# Predictions of a model fitted to DFT

Sn(SeO3)2 [P21/c], N on O's site / ML-HSE06 (remark: further charges may be stable) / (0/-) charge transition level above the VBM: 2.28 eV
LiIn3AlGeSb3 [Cc], Sb on Ge's site / ML-r2SCAN+rVV10 with HSE06 band edges (remark: further charges may be stable) / (0/-) charge transition level above the VBM: 0.86 eV
CeAg2SnTe4 [P3121, no. 152], Te-site P (PTe) / ML-r2SCAN with HSE06 band edges (remark: further charges may be stable) / (0/-) charge transition level above the VBM: 0.02 eV
ZnS [P3m1, no. 156], Zn-site Cu (CuZn) / ML-HSE06 (remark: further charges may be stable) / (0/-) charge transition level above the VBM: 1.03 eV
BiAl3Te6 [Pmm2], Bi vacancy / ML-HSE06 (remark: further charges may be stable) / (0/-) charge transition level above the VBM: 0.32 eV
BaZnSnO4 [Fdd2, no. 43], O-site C (CO) / ML-r2SCAN+rVV10 with HSE06 band edges (remark: further charges may be stable) / (0/-) charge transition level above the VBM: 2.95 eV
SrTe2MoRuO10 [P1, no. 1], Sr on the Ru site (SrRu) / ML-r2SCAN with HSE06 band edges (remark: further charges may be stable) / (0/-) charge transition level above the VBM: 0.82 eV
MgCd2ZnTe4 [I-4, no. 82], Zn-site Li (LiZn) / ML-r2SCAN+rVV10 with HSE06 band edges (remark: further charges may be stable) / (0/-) charge transition level above the VBM: 0.10 eV
Cs2SiAs2 [Ibam, no. 72], As-site Te (TeAs) / ML-r2SCAN with HSE06 band edges (remark: further charges may be stable) / (0/-) charge transition level above the VBM: 1.34 eV
BaSiO3 [P-1, no. 2], native Si interstitial (Si_{i}) / ML-HSE06 (remark: further charges may be stable) / (0/-) charge transition level above the VBM: 4.70 eV
PtN2Se2 [C2/m], Pt vacancy / ML-r2SCAN+rVV10 with HSE06 band edges (remark: further charges may be stable) / (0/-) charge transition level above the VBM: 1.42 eV
GaN [P63mc, no. 186], Ga-site Ni (NiGa) / ML-r2SCAN with HSE06 band edges (remark: further charges may be stable) / (0/-) charge transition level above the VBM: 2.00 eV
CuP2Se [Pbca], F on Se's site / ML-r2SCAN+rVV10 with HSE06 band edges (remark: further charges may be stable) / (0/-) charge transition level above the VBM: 0.64 eV
Hf3N4 [I-43d, no. 220], Hf-site Zr (ZrHf) / ML-r2SCAN with HSE06 band edges (remark: further charges may be stable) / (0/-) charge transition level above the VBM: 2.30 eV
Lu2Si2O7 [C2/m], In on Lu's site / ML-HSE06 (remark: further charges may be stable) / (0/-) charge transition level above the VBM: 5.46 eV
Ag2Zr(SeO3)2F2 [Cmce, no. 64], O-site Cl (ClO) / ML-r2SCAN with HSE06 band edges (remark: further charges may be stable) / (0/-) charge transition level above the VBM: 2.17 eV
BTaO4 [Pbcn, no. 60], native Ta interstitial (Ta_{i}) / ML-r2SCAN with HSE06 band edges (remark: further charges may be stable) / (0/-) charge transition level above the VBM: 4.30 eV
CaMgV2O7 [P-1, no. 2], native O interstitial (O_{i}) / ML-r2SCAN with HSE06 band edges (remark: further charges may be stable) / (0/-) charge transition level above the VBM: 2.83 eV
Mg2SnSiP4 [I-4, no. 82], P-site Te (TeP) / ML-r2SCAN with HSE06 band edges (remark: further charges may be stable) / (0/-) charge transition level above the VBM: 2.04 eV
SiAs2 [Pbam, no. 55], As-site C (CAs) / ML-DD-RSH-CAM (remark: further charges may be stable) / (0/-) charge transition level above the VBM: 0.41 eV
As2S3 [P21/c, no. 14], S-site Bi (BiS) / ML-HSE06 (remark: further charges may be stable) / (0/-) charge transition level above the VBM: 1.49 eV
GdInO3 [P63cm, no. 185], Gd on the O site (GdO) / ML-r2SCAN with HSE06 band edges (remark: further charges may be stable) / (0/-) charge transition level above the VBM: 3.30 eV
MgZrV2O8 [P2], Nb on Zr's site / ML-HSE06 (remark: further charges may be stable) / (0/-) charge transition level above the VBM: 3.63 eV
MgP2 [P43212], Ge on P's site / ML-HSE06 (remark: further charges may be stable) / (0/-) charge transition level above the VBM: 1.16 eV
Zr3N4 [P63/m, no. 176], N-site C (CN) / ML-r2SCAN with HSE06 band edges (remark: further charges may be stable) / (0/-) charge transition level above the VBM: 0.96 eV
RuSbTe [P21/c], N on Te's site / ML-HSE06 (remark: further charges may be stable) / (0/-) charge transition level above the VBM: 0.59 eV
SrIn2S4 [Fddd, no. 70], In on the S site (InS) / ML-DD-RSH-CAM (remark: further charges may be stable) / (0/-) charge transition level above the VBM: 3.07 eV
Mg2PtSnO6 [P21/c, no. 14], Sn-site Al (AlSn) / ML-r2SCAN with HSE06 band edges (remark: further charges may be stable) / (0/-) charge transition level above the VBM: 0.66 eV
Al8Se9S3 [P31m], Mg on Al's site / ML-r2SCAN with HSE06 band edges (remark: further charges may be stable) / (0/-) charge transition level above the VBM: 0.69 eV
Zn3Be2S5 [Cm], Be on Zn's site / ML-HSE06 (remark: further charges may be stable) / (0/-) charge transition level above the VBM: 3.67 eV
K2TeBr6 [P21/c], Br vacancy / ML-r2SCAN+rVV10 with HSE06 band edges (remark: further charges may be stable) / (0/-) charge transition level above the VBM: 1.95 eV
Zn2TeSe [Cm], Li on Zn's site / ML-r2SCAN+rVV10 with HSE06 band edges (remark: further charges may be stable) / (0/-) charge transition level above the VBM: 0.04 eV